Formula & Space group & Case & Method & Result \\
\hline
MoCdSr2O6 (010) & P2_1/c, No. 14 & from the bulk band edges & ML-HSE & IP 7.20 eV \\
Hf2SiSe & P6_3/mmc, No. 194 & - & ML-r²SCAN, quasi-harmonic to first order & α_V/3 at 300 K (r2SCAN) 8.0 ×10⁻⁶ K⁻¹ \\